Formula	Space group	System	Functional	Remark	Result
RuB2 on CdTe (001)	-	-	ML-r2SCAN meta-GGA	-	interface energy 1.57 J/m²
Zr4VC4	C2/m	-	ML-r2SCAN meta-GGA	-	bulk modulus 193 GPa
trigonal Rh3Fe2GaCr2Al3Be7	P-3m1	-	ML-r2SCAN meta-GGA	without LO-TO splitting	top optical phonon 583 cm-1
NaNbO3/Y0.5Bi0.5ScO3, coherently strained to (001)-oriented SrTiO3	-	-	an ML model of a dielectric-dependent hybrid + SOC	this method failed a lab check	electron barrier from the first layer into the second 1.76 eV
orthorhombic Mg3Li2Ge3O4P4	P2221	temperature: 300	ML-r2SCAN meta-GGA	-	mean lattice thermal conductivity with one isotope of each element at 300 K by the Boltzmann equation in r2SCAN 9.4 W/(m K)
cation-ordered rock-salt Li3NbO4 (110) grown on AlON (101) [Fddd]	-	-	ML-r2SCAN+rVV10 with HSE06 band edges	-	valence offset (film less substrate) -1.99 eV
cubic AlZnSr2	Fm-3m	-	ML-r2SCAN meta-GGA	-	estimated band gap 0.00 eV
Pbcn Rh2S3(001) on F-43m YNiSb(110)	-	-	ML-r2SCAN+rVV10	this method failed a lab check	work of separation 2.16 J/m²
Fe7CoAs2	Fm-3m	-	ML-r2SCAN meta-GGA	-	shear modulus 45.3 GPa
LaAg4ZnTa2	R-3m	-	ML-r2SCAN meta-GGA	-	estimated band gap 0.00 eV
monoclinic ordered SrHg0.5Zn0.5S2	C2	-	ML-r2SCAN+rVV10	-	shear modulus 19.8 GPa
tetragonal V3MgO4	I4/mmm	neutral Mg vacancy, Mg-rich	ML-r2SCAN+U	-	defect formation energy 2.34 eV